Surrogate-model predictions

| Formula | Space group | Case | Method | Remark | Result |
|---|---|---|---|---|---|
| ZB GaAs | - | first-neighbour pair formed by Ga occupying one As site and interstitial Ni | ML-estimated HSE06 | shallow levels aren't counted | thermodynamic charge transition level (-1/-2) from the valence band 0.97 eV |
| Cu2O | Pn-3m | interstitial Pd diffusion, cuprite, charge +1 | ML-estimated r2SCAN | - | migration enthalpy 0.52 eV |
| wurtzite AlN | - | nearest-neighbour configuration of a single Mn atom replacing Al and the Ge-on-Al substitution | ML-HSE06 | - | defect-pair binding energy for Ge_Al(-1) + Mn_Al(-1) → Ge_Al–Mn_Al(-2) -0.16 eV |
| zinc-blende BAs | - | W at a site normally held by B directly beside the Zr_B substitutional defect | estimated HSE06 | shallow levels aren't counted | ε(+1/0) measured down from the conduction band edge 0.12 eV |
| α-Al2O3 | R-3c | 1NN complex of Nb substituting for Al with C at a site normally held by O | ML-predicted HSE06 | shallow levels aren't counted | ε(+1/0) referenced to the valence band edge 3.58 eV |
| HfZrO4 | Pc | nearest-neighbor pair of an extra, interstitial C atom and a Sr atom occupying a Hf site, an ordered alloy | ML-estimated HSE06 | - | complex binding energy, Sr_Hf(-2) + C_i(0) → Sr_Hf–C_i(-2) 0.59 eV |
| SiGe, ordered as zinc blende (the real alloy is random) | - | As_Ge-Pd_Ge pair | ML-predicted HSE06 | - | neutral binding energy 0.9 eV |
| monoclinic HfO2 | - | N interstitial and Te at a site normally held by O side by side | ML-predicted HSE06 | shallow levels aren't counted | transition level for -1/-3 relative to the VBM 3.73 eV |
| zinc-blende ZnS | - | nearest-neighbour pair of Sc at a site normally held by Zn and a single Mn atom replacing Zn | ML-HSE06 | shallow levels aren't counted | +1/0 charge-state transition energy above the VBM 2.18 eV |
| rutile SnO2 | P42/mnm | Cu atom occupying a Sn site next to an extra, interstitial H atom | ML-predicted HSE06 | - | binding energy (positive if they attract) (Cu_Sn(-1) + H_i(+1) → Cu_Sn–H_i(0)) 1.25 eV |
| β-Ga2O3 | - | O_Ga-O_i complex | ML-estimated HSE06 | - | energy released by the reaction O_Ga(+1) + O_i(+1) → O_Ga–O_i(+2) 1.23 eV |
| 4H-SiC | P63mc | one Y atom in place of a host Si atom as a nearest neighbour of P substituting for C | estimated HSE06 | - | binding energy associated with P_C(+1) + Y_Si(0) → P_C–Y_Si(+1) 0.22 eV |
| monoclinic ZrO2 | P21/c | Nb on Zr's site next to Nb on Zr's site | surrogate HSE06 | shallow levels aren't counted | location of ε(+2/+1) above the valence band edge 3.6 eV |
| GeO2 | P42/mnm | migration of interstitial B, rutile, charge +1 | ML-r2SCAN | - | migration barrier 1.3 eV |
| alpha-SnO | P4/nmm | F occupying one O site and interstitial Na on neighbouring sites | surrogate HSE06 | - | binding energy (attraction positive) for F_O(+1) + Na_i(+1) → F_O–Na_i(+2) -0.17 eV |
| SiO2 | P3221 | Br migration by the vacancy mechanism, α-quartz, on O's site, paired with a vacancy of O, charge +1 | ML-r2SCAN | - | activation energy for migration 4.7 eV |
| diamond | - | Sn on C's site next to interstitial Ni | ML-HSE06 | - | stabilization energy of the pair in Sn_C(0) + Ni_i(0) → Sn_C–Ni_i(0) 0.55 eV |
| zinc-blende GaP | - | interstitial Na next to interstitial Ni | estimated HSE06 | - | binding energy (positive if they attract) (Na_i(+1) + Ni_i(+1) → Na_i–Ni_i(+2)) -0.27 eV |
| diamond cubic Si | Fd-3m | Bi on Si's site next to interstitial Cu | estimated HSE06 | - | stabilization energy of the pair in Bi_Si(+1) + Cu_i(+1) → Bi_Si–Cu_i(+2) -0.39 eV |
| HfSiO4 | I41/amd | substitutional Ge on the Si site and the As_O substitutional defect on neighbouring sites | ML-HSE06 | - | pair binding energy (As_O(+5) + Ge_Si(0) → As_O–Ge_Si(+5)) 0.99 eV |
| Si2N2O | Cmc21 | Pd on interstitial sites [+2], orthorhombic | ML-estimated HSE06 | - | migration barrier 0.54 eV |
| fluorite CaF2 | - | Si_Ca-Mn_i pair | ML-estimated HSE06 | shallow levels aren't counted | transition level above valence band (-1/-2) 8.62 eV |
| InGaZnO4 | P2/m | interstitially diffusing Ca, q = +2, ordered crystalline | ML-estimated r2SCAN | - | diffusion barrier 1.17 eV |
| CdTe | - | Mo(Cd) diffusing via V(Cd), q = -2, zinc-blende | ML-r2SCAN | - | migration barrier 1.39 eV |
| wurtzite GaN | P63mc | Sn_Ga-C_i complex | ML-predicted HSE06 | - | binding energy of the +3 complex -1.15 eV |
| tetragonal SrTiO3 | - | substitutional Sb on the Sr site and substitutional Ti on the Sr site side by side | surrogate HSE06 | - | binding energy (positive if they attract) (Fermi level at the host's own trapped hole's level) 0.13 eV |
| rhombohedral LaAlO3 | R-3c | Sb on the Al sublattice in the first coordination shell of Sn on the Al sublattice | surrogate HSE06 | shallow levels aren't counted | CBM-referenced depth of ε(+3/+1) 1.67 eV |
| hexagonal BN | - | F substituting for N next to the Li-on-B substitution | ML-HSE06 | - | binding energy associated with F_N(0) + Li_B(-2) → F_N–Li_B(-2) 2.83 eV |
| wurtzite BeO | - | As interstitial in charge state +5 | ML-r2SCAN | - | migration barrier 3.47 eV |
| In0.5Ga0.5As, with In and Ga in alternate (001) planes (the real alloy is mostly random) | - | 1NN complex of the Sn-on-Ga substitution with a single Re atom replacing Ga | surrogate HSE06 | shallow levels aren't counted | +2/+1 ionization level above the VBM 0.18 eV |
| rock-salt MgO | - | substitutional Li on the Mg sublattice next to a Sn_Mg substitution | ML-HSE06 | - | binding energy of the pair in charge state -1 0.18 eV |
| hexagonal La2O3 | - | Ta replacing a La atom next to an O_i interstitial | ML-estimated HSE06 | - | pair binding energy for a Fermi level at mid-gap 1.2 eV |